Estimated by a model fitted to DFT

With ML-estimated r2SCAN, we obtain for Ge_int [+2] in LiTaO3 in R3c (rhombohedral) a kinetic barrier to long-range diffusion of 1.53 eV. Calculations on interstitial nitrogen diffusion in HfO2 in Pca21 (polar orthorhombic, charge +3) with surrogate r2SCAN yield a migration barrier of 0.9 eV. Calculations on vacancy-assisted As on O sites (with V_O), q = -1 in Ga2O3 in C2/m (β-phase) with surrogate r2SCAN yield an activation energy for migration of 3.76 eV. Calculations on migration of interstitial N in CdTe in F-43m (zinc-blende, charge 0) with surrogate HSE06 yield a hopping barrier for long-range diffusion of 0.87 eV. Calculations on O interstitial [0] in C (diamond-cubic) with ML-estimated r2SCAN yield a migration barrier of 3.29 eV. With ML-predicted r2SCAN, we obtain for vacancy-assisted P on O sites (with V_O) in charge state -1 in SrTiO3 (tetragonal) a kinetic barrier to long-range diffusion of 2.46 eV. With estimated r2SCAN, we obtain for Si on interstitial sites [-1] in AlAs (zinc-blende) a migration enthalpy of 0.9 eV. With ML-r2SCAN, we obtain for He_int in TiC (rock-salt) a migration energy of 0.91 eV. With estimated r2SCAN, we obtain for Li_int, q = +1 in WS2 (bulk 2H) a migration barrier of 0.61 eV. With surrogate r2SCAN, we obtain for the Ni_C-V_C pair in the +2 charge state in SiC in F-43m (3C) a kinetic barrier to long-range diffusion of 5.4 eV. Calculations on diffusing Pd interstitials in the +1 charge state in InP in F-43m (zinc-blende) with surrogate r2SCAN yield a migration barrier of 0.47 eV. Calculations on migration of interstitial Sn in LaAlO3 in R-3c (rhombohedral, charge +4) with ML-predicted HSE06 yield an energy barrier for diffusion (excluding formation) of 2.17 eV.